Properties predicted by machine learning (not first-principles results)

Ga3Tl/ZrO2 gate stack | ML-r²SCAN (remark: a learned potential made the glass; this method failed a lab check) | effective metal work function: 3.94 eV
largely disordered Hf3Cu/HfO2 gate stack, with 4.5 O/nm² at the interface | ML-r²SCAN (remark: a learned potential made the glass; this method failed a lab check) | effective metal work function: 3.58 eV
Ta3Mo/Al2O3 gate stack | ML-r²SCAN (remark: a learned potential made the glass; this method failed a lab check) | effective metal work function: 3.90 eV
crystalline MoNbN2/ZrO2 gate stack, with 4.5 O/nm² at the interface | ML-r²SCAN (remark: a learned potential made the glass; this method failed a lab check) | effective metal work function: 4.81 eV